Estimates, from a fitted model

Columns: ML-estimated fundamental band gap [eV]; ML-estimated static permittivity; ML-estimated atomic volume Ω [Å^3]
Cu2.07Zn1.06Ge0.86Si0.1Se3.68S0.32 1.51, 11.6, 21
In2Mg2O5 3.81, 10.2, 11.9
Cd7Cu2P8I6 1.82, 11.8, 27
FeLuDy2S2O4 1.64, 16.5, 15.3
Zr3Cu3Sb4 0.38, 32.9, 19.7
In2Cd2S5 2.50, 12.6, 24
AgCdAlMgTe4 2.02, 9.0, 31
Zn0.95Mn0.05NiRuO4 1.19, 13.1, 10.6